Estimated by a model fitted to DFT

Crystal	Functional	Remark	W_sep [J m-2]
MgAl2O4(001)/Li(110) interface	estimated r²SCAN+rVV10	this method failed a lab check: a work of adhesion's change between two substrates	0.9
Fm-3m NdN(100) on Pa-3 PtP2(100)	estimated r²SCAN+rVV10	-	1.7
Ag2ZnSnS4(001) on a MoO3(100) substrate	estimated r²SCAN+rVV10	-	0.4
KCl(100) on a TiO2(100) (P4_2/mnm) substrate	estimated r²SCAN+rVV10	-	0.4
Ti3InN(100) on an IrSi(011) substrate	estimated r²SCAN+rVV10	-	3.7
FeAl3Si2(001) on an Ir(100) substrate	estimated r²SCAN+rVV10	-	5.5
SrGa4(103) on a ThTe(100) substrate	estimated r²SCAN+rVV10	-	2.4
Zr5Ge3(10-10) on a SrHfO3(010) substrate	estimated r²SCAN+rVV10	this method failed a lab check: work of separation	1.9
Mg2Sn(110) on a SiGe(110) substrate	estimated r²SCAN+rVV10	-	1.4
Fdd2 Ba3P4(100) on I41/amd Mg2NF(001)	estimated r²SCAN+rVV10	-	0.8
Pmmn Cu3Al(100) on P63/mcm Zr5Ge3(10-10)	estimated r²SCAN+rVV10	-	3.3
SrVO3(110)/CuZn(110) interface	estimated r²SCAN+rVV10	this method has passed no lab check, and failed one on pairs that react	0.9
HoMg(110) on a CsPbF3(110) substrate	estimated r²SCAN+rVV10	this method failed a lab check: work of separation	2
Cr3C(001) on a MnO2(101) substrate	estimated r²SCAN+rVV10	this method failed a lab check: work of separation	4.3
SrSn2As2(0001) on a SrAgP(10-12) substrate	estimated r²SCAN+rVV10	this method failed a lab check: work of separation	0.7
I4/mcm Cr5B3(101) on Pna21 MgGeN2(010)	estimated r²SCAN+rVV10	this method failed a lab check: work of separation	3.3
P4/mmm TaRu(101) on P4/nmm BaHI(001)	estimated r²SCAN+rVV10	this method failed a lab check: work of separation	0.7
P4/nmm BaHI(001) on C2/c Y2GeO5(10-1)	estimated r²SCAN+rVV10	-	0.4
P-6m2 ZrTe(10-10) on R-3 La4Ti3O12(10-14)	estimated r²SCAN+rVV10	this method failed a lab check: work of separation	0.4
P63/mmc Zr(10-11) on Pa-3 PtAs2(110)	estimated r²SCAN+rVV10	this method failed a lab check: work of separation	3.8
Mn5Ge3(10-10) on an YbHg(110) substrate	estimated r²SCAN+rVV10	-	2.1
CaI2(0001) on a BaS(100) substrate	estimated r²SCAN+rVV10	-	0.2
Im-3m Li(100) on P63/mmc Ta4AlC3(0001)	estimated r²SCAN+rVV10	-	2.1
ScAlN2(110) [wurtzite (10-10)] on a Ca3SiO(100) substrate	estimated r²SCAN+rVV10	-	1.7